# Approximate values from a learned model for real and hypothetical materials

ML-HSE run on CuLaCaSe₂S in Cmcm, point defect V_La (remark: further charges may be stable) finished: (0/−) thermodynamic transition level above the valence band edge = 0.51 eV
ML-HSE run on YNb2O5N in P1, interstitial Y (remark: further charges may be stable) finished: (0/−) thermodynamic transition level above the valence band edge = 3.57 eV
ML-DD-RSH-CAM run on SrSnF6 in R-3, F vacancy (remark: further charges may be stable) finished: (0/−) thermodynamic transition level above the valence band edge = 9.34 eV
ML-HSE run on Ga₂SiSe in I-42d, point defect Al_Si (remark: further charges may be stable) finished: (0/−) thermodynamic transition level above the valence band edge = 0.07 eV
ML-HSE run on AlInCu₂Te₄ in I-4, point defect Ti_Al (remark: further charges may be stable) finished: (0/−) thermodynamic transition level above the valence band edge = 0.93 eV
ML-HSE run on Te₂O₃F₂ in P-1, point defect C_Te (remark: further charges may be stable) finished: (0/−) thermodynamic transition level above the valence band edge = 2.76 eV
ML-HSE run on Ag₅KTe₃ in P4₂/mnm, point defect N_Te (remark: further charges may be stable) finished: (0/−) thermodynamic transition level above the valence band edge = 0.18 eV
ML-HSE run on alpha-germanium(IV) nitride, point defect Al_Ge (remark: further charges may be stable) finished: (0/−) thermodynamic transition level above the valence band edge = 0.75 eV
ML-r2SCAN+rVV10 with HSE06 band edges run on Cd₃HgS₄ in I-42m, point defect Li_Hg (remark: further charges may be stable) finished: (0/−) thermodynamic transition level above the valence band edge = 0.08 eV
ML-r2SCAN with HSE06 band edges run on Cu₃MgO₄ in Pmn2₁, point defect N_O (remark: further charges may be stable) finished: (0/−) thermodynamic transition level above the valence band edge = 1.61 eV
ML-HSE run on KOH·3H₂O in P2₁/c, point defect V_K (remark: further charges may be stable) finished: (0/−) thermodynamic transition level above the valence band edge = 1.31 eV
ML-r2SCAN with HSE06 band edges run on CdSiAsP in I2₁2₁2₁, point defect Li_Cd (remark: further charges may be stable) finished: (0/−) thermodynamic transition level above the valence band edge = 0.01 eV